Estimates for ideal, clean interfaces

estimated r2SCAN+rVV10 run on Heusler Co2FeSi(111)/cubic Si(111) stack (remark: this method failed a lab check: work of separation) finished: work of separation = 4.49 J/m²
estimated r2SCAN+rVV10 run on cubic PtSn2(111)/tetragonal Ca4As2O(101) stack (remark: this method failed a lab check: work of separation) finished: work of separation = 1.14 J/m²
estimated r2SCAN+rVV10 run on hexagonal BaAg5(0001)/hexagonal TiB2(0001) stack finished: work of separation = 3.32 J/m²
estimated r2SCAN+rVV10 run on hcp Tl(0001)/tetragonal ZrO2(001) stack (remark: this method failed a lab check: work of separation) finished: work of separation = 0.46 J/m²
estimated r2SCAN+rVV10 run on hexagonal Hf3Al3C5(0001)/hexagonal HfB2(10-11) stack finished: work of separation = 3.07 J/m²
estimated r2SCAN+rVV10 run on Sr(001)/BaO(001) (rock salt structure) (remark: this method failed a lab check: a work of adhesion's change between two substrates) finished: work of separation = 0.57 J/m²
estimated r2SCAN+rVV10 run on D03 LaMg3(100)/rhombohedral Bi(0001) stack finished: work of separation = 1.35 J/m²
estimated r2SCAN+rVV10 run on fcc Pb(111)/orthorhombic Co2Si(100) stack finished: work of separation = 2.62 J/m²
estimated r2SCAN+rVV10 run on α-Pt2Si(101)/hexagonal CdSe(11-20) stack (remark: this method failed a lab check: work of separation) finished: work of separation = 1.21 J/m²
estimated r2SCAN+rVV10 run on orthorhombic La3TaO7(001)/tetragonal ZnGeAs2(100) stack finished: work of separation = 1.21 J/m²
estimated r2SCAN+rVV10 run on β-Mo2N(101)/cuprite Cu2O(110) stack (remark: this method failed a lab check: work of separation) finished: work of separation = 3.68 J/m²
estimated r2SCAN+rVV10 run on orthorhombic YCuS2(100)/wurtzite-stannite Cu2MgSiSe4(010) stack finished: work of separation = 0.71 J/m²
estimated r2SCAN+rVV10 run on fcc Cu(100)/tetragonal TiSb2(110) stack finished: work of separation = 2.25 J/m²
estimated r2SCAN+rVV10 run on TiSi2(001) (Cmcm)/cementite-type Cr3C(001) stack finished: work of separation = 4.68 J/m²
estimated r2SCAN+rVV10 run on monoclinic NbSb2(001)/tetragonal PdHg(101) stack finished: work of separation = 2.21 J/m²
estimated r2SCAN+rVV10 run on cubic ScS(100)/hexagonal Mo2GaC(0001) stack finished: work of separation = 2.59 J/m²
estimated r2SCAN+rVV10 run on Fm-3m K2Te(110) on P-3m1 Sm2O2S(0001) finished: work of separation = 0.29 J/m²
estimated r2SCAN+rVV10 run on cubic HfRu(100)/B2 ErMg(100) stack finished: work of separation = 3.76 J/m²
estimated r2SCAN+rVV10 run on Fe(110)/MoO2(−101) (tugarinovite structure) (remark: this method has passed no lab check, and failed one on pairs that react) finished: work of separation = 2.3 J/m²
estimated r2SCAN+rVV10 run on P3121 Se(10-10) on F-43m LiZnN(110) finished: work of separation = 0.76 J/m²
estimated r2SCAN+rVV10 run on γ-Sr2GeSe4(100)/monoclinic As2Se3(010) stack finished: work of separation = 0.4 J/m²
estimated r2SCAN+rVV10 run on cubic RbCaF3(110)/tetragonal Cs2HgO2(001) stack finished: work of separation = 0.22 J/m²
estimated r2SCAN+rVV10 run on R-3m Bi(01-12) on P4/mbm Hf3Si2(110) finished: work of separation = 2.7 J/m²
estimated r2SCAN+rVV10 run on Pm-3m YAg(111) on P42/mnm IrO2(100) finished: work of separation = 6.07 J/m²
estimated r2SCAN+rVV10 run on P63/mmc V2AlC(0001) on P63/mmc Co(0001) finished: work of separation = 5.3 J/m²
estimated r2SCAN+rVV10 run on orthorhombic BaPd(010)/cubic HoTl(111) stack finished: work of separation = 1.34 J/m²
estimated r2SCAN+rVV10 run on Im-3m Ta(110) on P63mc BeO(11-20) (remark: this method failed a lab check: work of separation) finished: work of separation = 1.31 J/m²
estimated r2SCAN+rVV10 run on orthorhombic ZrSi(001)/tetragonal Mn3Ga(001) stack finished: work of separation = 2.81 J/m²
estimated r2SCAN+rVV10 run on C15 LuIr2(110)/tetragonal TiAl3(112) stack finished: work of separation = 4.36 J/m²
estimated r2SCAN+rVV10 run on L12 HfIr3(100)/tetragonal Sr3Ti2O7(001) stack (remark: this method failed a lab check: work of separation) finished: work of separation = 2.46 J/m²
estimated r2SCAN+rVV10 run on P63mc Ru7B3(10-10) on Cmcm TiSi2(010) finished: work of separation = 4.82 J/m²
estimated r2SCAN+rVV10 run on cubic ZnS(110)/cubic SrN2O6(110) stack finished: work of separation = 0.34 J/m²